Surrogate-model predictions

compound	method	work of interfacial separation [J/m2]
KBiS2(10-14) [R-3m]/AlF3(10-14) [R-3c]	ML-predicted r2SCAN+rVV10	0.51